ML-r²SCAN+rVV10 predicts that amorphous Sn₀.₂₁Si₀.₂Te₀.₅₁Se₀.₀₈ (remark: a learned potential made the glass) has an E-modulus of 20.4 GPa.

ML-r²SCAN with HSE06 band edges predicts that interstitial H in MgTe2O5 (space group Pbcn) (in the growth that favours it most) (remark: further charges may be stable) has a midgap formation energy of 1.05 eV.

ML-r2SCAN meta-GGA predicts that Mg₆Pt₂In (space group Immm) has an ωp of 4.22 eV.

an ML model of a dielectric-dependent hybrid + spin-orbit coupling predicts that the β-Al₁.₂₅In₀.₂₅Ga₀.₅O₃/β-Al₁.₂₅In₀.₅Ga₀.₂₅O₃ heterojunction, coherently strained to (010)-oriented β-Al₀.₂₅Ga₁.₇₅O₃ (remark: this method failed a lab check) has a conduction band offset Ec(β-Al₁.₂₅In₀.₅Ga₀.₂₅O₃) − Ec(β-Al₁.₂₅In₀.₂₅Ga₀.₅O₃) of -0.38 eV.

ML-r²SCAN with HSE06 band edges predicts that the point defect As_Si in In₂SiO₄ (space group Fd3̄m) (remark: further charges may be stable) has a (+/0) thermodynamic transition level above the valence band edge of 1.72 eV.

ML-r2SCAN meta-GGA gives Ca₄Co₂NiN₅ (space group C2/m) a formation enthalpy of -0.68 eV per atom.

ML-r²SCAN+rVV10 predicts that C₆H₁₀N₁₈O₂ (space group P2₁) has a me* of 9.3 m_0.

an ML model of a learned potential gives amorphous As₀.₂₉Te₀.₂₄Se₀.₄₇ a density ρ of 4.66 g cm⁻³.

ML-r2SCAN meta-GGA predicts that CaY₂Si₂ (space group P4/mbm) has a bulk modulus B of 70 GPa.

ML-r²SCAN+rVV10 gives a Lu₂Se₃(101̄0) slab (space group P6₃mc) a surface energy of 0.70 J/m2.

ML-r2SCAN meta-GGA gives MgPd₃Sn₂ (space group C2/m) a formation enthalpy of -0.53 eV per atom.

ML-r²SCAN with HSE06 band edges gives the point defect Ca_Zn in scheelite-type CaZnF₄ (optimal growth conditions for forming the defect) (remark: further charges may be stable) a midgap formation energy of 0.40 eV.

ML-r2SCAN meta-GGA predicts that ScUS4 (space group P21/c) has a me* of 6.0 m_0.

ML-r2SCAN meta-GGA predicts that a Sc₂NbNi₉(001) slab (space group P4/mmm) has a vacuum work function of 4.20 eV.

ML-r2SCAN meta-GGA gives the a-HfO₂/crystalline MnV interface (remark: a learned potential made the glass) an unrelaxed work of separation of 3.39 J/m2.

ML-r²SCAN+rVV10 predicts that Ce12Cd4Sn3Bi9 (space group P4/nmm) has a bulk modulus B of 54 GPa.

ML-r²SCAN+rVV10 gives a two-layer Ge₂Pd₃Pt₅ slab (remark: this method failed a lab check) an energy per unit area required to separate the layers of 0.487 J/m2.

ML-r2SCAN meta-GGA predicts that F₃Pt₂Sc₄ (space group R3̄m) has a formation enthalpy of -2.41 eV per atom.

ML-r2SCAN meta-GGA gives a NiMnS₄(011) slab (space group Imma) a vacuum work function of 5.82 eV.

ML-r²SCAN with HSE06's shift predicts that amorphous Ta₀.₅₄Ba₀.₂₃Ge₀.₁₆Hf₀.₀₇O₂.₀₄ (remark: a learned potential made the glass; this method failed a lab check) has a predicted Tauc band gap of 4.98 eV.

ML-r2SCAN meta-GGA gives amorphous Ni₀.₉₁W₀.₀₆Zr₀.₀₃ (remark: a learned potential made the glass) a density ρ of 9.93 g cm⁻³.

ML-HSE06 hybrid DFT gives Cs₂NbCl₄F₂ (space group C2/m) a predicted band gap of 2.61 eV.

ML-r2SCAN meta-GGA predicts that crystalline MoTiC2 on amorphous ZrO2 (remark: a learned potential made the glass) has an unrelaxed work of separation of 1.48 J/m2.

ML-r²SCAN+rVV10 predicts that LaPaS₄ (space group C2/m) has a me* of 5.5 m_0.